Ir (001)/YAlO<sub>3</sub> (010) (orthorhombic perovskite type) stack
functional: ML-r2SCAN+rVV10 with HSE06 band edges
Schottky barrier Φ<sub>n</sub>: 4.30 eV

AgCu<sub>6</sub>Pt [P4/mmm]
functional: ML-r2SCAN
estimated VBM–CBM gap: 0.00 eV

Ca2SiSe4 [Pnma], (121) surface, from the bulk band edges
functional: ML-HSE06
valence band maximum below the vacuum level: 6.63 eV

ZnIn<sub>2</sub>Te<sub>4</sub> (100) contacted by Cu<sub>3</sub>Al (100)
functional: ML-r2SCAN+rVV10 with HSE06 band edges
remark: this method failed a lab check
Schottky barrier Φ<sub>n</sub>: 0.82 eV

amorphous SiO2/HfO2 with an oxide layer of 75% Mg and 25% Po
functional: ML-r2SCAN
remark: a learned potential made the glass; this method failed a lab check; the HfO2 is largely crystalline
shift in threshold voltage: -0.640 V

Lu<sub>2</sub>Sr<sub>2</sub>O<sub>5</sub> [Pnma]
functional: ML-r2SCAN
remark: without LO-TO splitting
top zone-centre optical mode: 659 cm^-1

V2NiAu [P4/mmm]
functional: ML-r2SCAN
plasma energy ħω_p: 4.28 eV

Mo<sub>2</sub>TaC<sub>2</sub> [P2<sub>1</sub>/c]
functional: ML-r2SCAN
estimated VBM–CBM gap: 0.00 eV

LiBe2AlS4 [Pna21], (010) surface
functional: ML-r2SCAN
valence band maximum below the vacuum level: 6.67 eV

amorphous S<sub>42</sub>Se<sub>28</sub>Ge<sub>23</sub>Sb<sub>7</sub>
functional: ML-r2SCAN+D3
remark: a learned potential made the glass
estimated gap without tail states: 2.06 eV

RhBiSe [P2<sub>1</sub>3], substitutional I on the Se site (I<sub>Se</sub>), Δμ at the growth limit of lowest defect ΔH<sub>f</sub>
functional: ML-r2SCAN with HSE06 band edges
remark: further charges may be stable
defect formation energy E^f for a mid-gap Fermi level: 1.04 eV

C<sub>6</sub>H<sub>6</sub>N<sub>2</sub>O<sub>4</sub>S [C2/m], native S interstitial (S<sub>i</sub>)
functional: ML-r2SCAN with HSE06 band edges
remark: further charges may be stable
(0/+) charge transition level above the VBM: 0.80 eV